These calculated values have been blurred a little, so none is exact.

This section concerns a Ge channel with an a-Al0.8La0.2O1.5 dielectric (remark: a learned potential made the glass; this method failed its lab check), whose hole barrier in approximate r2SCAN with hybrid band edges is 2.93 eV.
What does approximate r2SCAN+rVV10 with HSE06 band edges give for the hole barrier of LaNbO4(110) contacted by PdGa(100) (remark: this method failed a lab check: a barrier's change between two metals on one substrate)? 3.38 eV.
In this work, the hole barrier for CdZnTe2(110) with a Nb5Te4 overlayer (remark: this method failed its lab check) at the approximate r2SCAN with HSE06 band edges level is 0.96 eV.
The hole barrier obtained with approximate r2SCAN with HSE06 band edges for AuCu3 on SiGe(110) (remark: this method failed its lab check) is -0.13 eV.
As for c-BN(001) with an IrGa overlayer (remark: this method failed its lab check), the hole barrier with approximate r2SCAN with HSE06 band edges comes out at 2.77 eV.
The approximate r2SCAN with HSE06 band edges data give the hole barrier for Si(001) with a Ti5Si3 overlayer, with Au segregation (remark: this method failed its lab check) as about 1.32 eV.
With exchange and correlation described by approximate r2SCAN with HSE06 band edges, the hole barrier for InGaP2(110) with a MoPt2Si3 overlayer (remark: this method failed its lab check) is about 0.5 eV.
System: InSe(0001) [P-6m2] contacted by NiSi(001) (remark: this method failed a lab check: a barrier's change between two metals on one substrate); functional: approximate r2SCAN+rVV10 with HSE06 band edges; hole barrier: about 1.6 eV.
The hole barrier that approximate r2SCAN with HSE06 band edges assigns to AlGaN2(000-1) with a Ti overlayer (remark: this method failed its lab check) is about 3.46 eV.
With approximate r2SCAN with hybrid band edges, the hole barrier for a GaN channel with an a-Pr0.7Ga0.3O1.5 dielectric (remark: a learned potential made the glass; 4f levels left out) is about 0.8 eV.
